Crystal & Symmetry & Theory & Imaginary part of the interband dielectric function at 5 eV \\
\hline
Ti12IrTl3 & Pmmm & ML-r2SCAN meta-GGA & 8.32 \\
IrPtPb4 & P-3m1 & ML-r2SCAN meta-GGA & 7.42 \\
Er3PaGa9Ni3B2 & Cmmm & ML-r2SCAN meta-GGA & 9.7 \\
Sc2Mg3Ag4 & P-3m1 & ML-r2SCAN meta-GGA & 5.69 \\
BaCa2Ga & I4/mmm & ML-r2SCAN meta-GGA & 3.31 \\
Ba6AgZn5 & Cmmm & ML-r2SCAN meta-GGA & 3.42 \\
Zr2NbSn & P4/mmm & ML-r2SCAN meta-GGA & 10.5 \\
Sr2RhPd3Au4 & P-4m2 & ML-r2SCAN meta-GGA & 4.82 \\